Calculated results with some random noise added

A-type La2O3, one Y atom in place of a host La atom directly beside N occupying one O site
functional: approximate HSE06
remark: the host may rearrange around N_O–Y_La(+5); N_O–Y_La(+5) may not be converged; the host may rearrange around N_O–Y_La(+4)
thermodynamic +5/+4 level above the valence band: 1.05 eV

α-Al2O3, Ca on Al's site next to F on O's site
functional: approximate HSE06
energy of the +1/0 transition above the valence band top: 0.32 eV

wurtzite GaN, Li occupying one Ga site adjacent to Li occupying one Ga site
functional: approximate HSE06
remark: the host may rearrange around Li_Ga–Li_Ga(-1)
thermodynamic -1/-3 level above the valence band: 1.53 eV

HfSiO4 [I41/amd], interstitial H atom with substitutional N on the O site as its nearest neighbour
functional: approximate HSE06
remark: N_O–H_i(+6) may not be converged; the host may rearrange around N_O–H_i(+6); N_O(+5) may not be converged; the host may rearrange around N_O(+5)
charge-conserving binding energy for N_O(+5) + H_i(+1) → N_O–H_i(+6): -1.4 eV

wurtzite ZnO [P63mc], substitutional S on the O site immediately neighbouring a vacancy on the Zn sublattice
functional: approximate HSE06
remark: S_O–v_Zn can rearrange into a lower defect
transition level above valence band (+1/0): 1.3 eV

BN, +2 state of the interstitial S atom, zinc-blende, unpaired electrons: 2
functional: approximate r2SCAN
remark: If the spin changes on the way, to 0 unpaired electrons, the barrier in r2SCAN could be as low as 4.10 eV; If the spin changes on the way, to 0 unpaired electrons, the barrier in HSE06 could be as low as 4.08 eV
migration barrier (in all three dimensions): 5.23 eV

wurtzite AlN, B_Al-Be_Al pair
functional: approximate HSE06
remark: the host may rearrange around B_Al–Be_Al(+1)
+1/0 charge-state transition energy above the VBM: -0.26 eV

beta-Ga2O3 [C2/m], Al on Ga's site next to Be on Ga's site
functional: approximate HSE06
binding energy of the complex formed via Al_Ga(0) + Be_Ga(0) → Al_Ga–Be_Ga(0): 0.17 eV

ZnTe [F-43m], F_i [-1], zinc-blende
functional: approximate HSE06
rate-limiting migration barrier (in all three dimensions): 1.03 eV

Si2N2O [Cmc21], interstitially diffusing Al, q = +3, orthorhombic
functional: approximate r2SCAN
migration barrier (along [0 0 1]): 0.88 eV

zinc-blende ZnS, Ag atom occupying a Zn site next to Na on the Zn site
functional: approximate HSE06
remark: the host may rearrange around Ag_Zn–Na_Zn(+1)
charge transition level (+1/0) below the conduction band minimum: 3.16 eV

quartz (SiO2) [P3221], nearest-neighbor pair of a Na_i interstitial and Ge on the Si site
functional: approximate HSE06
fixed-charge binding energy for Ge_Si(0) + Na_i(+1) → Ge_Si–Na_i(+1): -0.1 eV

MoS2 [P63/mmc], Cl interstitial, q = -1, bulk 2H
functional: approximate r2SCAN
remark: r2SCAN's barrier changed by -0.26 eV from the smaller supercell to the larger, so it may not be converged in the cell's size
migration enthalpy (within the (0 0 1) plane): 1.77 eV

periclase (MgO), B on Mg's site next to F on O's site
functional: approximate HSE06
remark: B_Mg–F_O can rearrange into a lower defect
+2/+1 transition level relative to the CBM (downward): 0.91 eV

cubic CaF2, complex of Na at a Ca site and an extra, interstitial F atom
functional: approximate HSE06
binding energy for E_F pinned at the conduction band's bottom: -0.54 eV

ZrSiO4, interstitial Ge with charge 0, zircon-type
functional: approximate r2SCAN
migration energy (along [0 0 1]): 0.26 eV

monoclinic HfO2, +2 state of interstitial Ta, unpaired electrons: 1
functional: approximate HSE06
hopping barrier for long-range diffusion (along [1 0 1]): 2.95 eV

rutile GeO2 [P42/mnm], F at an O site paired with a Ge vacancy
functional: approximate HSE06
remark: F_O–v_Ge(+2) can rearrange into a lower defect; the host may rearrange around F_O–v_Ge(+2); a lower state of F_O–v_Ge(+2) may be missing; F_O–v_Ge(+1) can rearrange into a lower defect; the host may rearrange around F_O–v_Ge(+1); F_O–v_Ge can rearrange into a lower defect
+2/+1 level relative to the VBM: 0.8 eV

germanium, interstitial In atom in charge state +1
functional: approximate r2SCAN
hopping barrier for long-range diffusion (in all three dimensions): 1.28 eV

HfZrO4 [Pc], Ta_Hf substitution beside Si at a Hf site, an ordered alloy
functional: approximate HSE06
ε(+2/+1) referenced to the valence band edge: 0.76 eV

SiGe, diffusing P interstitials with charge +1, ordered zinc-blende
functional: approximate r2SCAN
migration barrier (in all three dimensions): 0.57 eV

monoclinic ZrO2 [P21/c], nearest-neighbour configuration of one Mg atom in place of a host Zr atom and Cl on the O sublattice
functional: approximate HSE06
remark: the host may rearrange around Cl_O–Mg_Zr(+1)
+3/+1 charge-state transition energy above the VBM: 0.49 eV

zinc-blende GaAs, Ga in place of one As atom
functional: approximate HSE06
-1/-2 transition level relative to the CBM (downward): 0.87 eV

ZB InP, N_P substitution paired with Si in place of one In atom
functional: approximate HSE06
remark: at or just beyond a band edge in HSE06
+1/0 ionization level above the VBM: 1.46 eV